Estimates for ideal, clean interfaces

## NiTe<sub>2</sub>(0001) (P-3m1) covered by Nb<sub>3</sub>Se<sub>4</sub>(11-20) (P6<sub>3</sub>/m)
ML-r2SCAN+rVV10 results
work of separation: 0.33 J m⁻²

## Tl(10-10) (P6<sub>3</sub>/mmc) covered by AcH<sub>2</sub>(111) (Fm-3m)
ML-r2SCAN+rVV10 results
work of separation: 0.92 J m⁻²

## PbI<sub>2</sub>(0001) (P6<sub>3</sub>mc) covered by CaF<sub>2</sub>(111) (Fm-3m)
ML-r2SCAN+rVV10 results
work of separation: 0.19 J m⁻²

## Cu<sub>2</sub>ZnSiTe<sub>4</sub>(110) (I-42m) covered by LaSn<sub>3</sub>(110) (Pm-3m)
ML-r2SCAN+rVV10 results
remark: this method failed a lab check: work of separation
work of separation: 1.06 J m⁻²